Estimated by a model fitted to DFT

monoclinic HfO2, interstitial N next to interstitial N
functional: estimated HSE06
binding energy of the complex formed via N_i(-1) + N_i(-1) → N_i–N_i(-2): 0.64 eV

m-ZrO2, nearest-neighbor pair of a Cl atom at an interstitial site and substitutional S on the O sublattice
functional: ML-estimated HSE06
remark: shallow levels aren't counted
+3/+1 ionization level above the VBM: 1.9 eV

4H-SiC, Pt on Si's site next to interstitial O
functional: ML-estimated HSE06
association energy for Pt_Si(-2) + O_i(0) → Pt_Si–O_i(-2): 1 eV

Al2O3 (R-3c), Y_int^+1, corundum
functional: ML-r2SCAN
migration energy: 2.51 eV

silicon, P on Si's site next to interstitial Mn
functional: estimated HSE06
remark: shallow levels aren't counted
+1/0 level relative to the VBM: 0.87 eV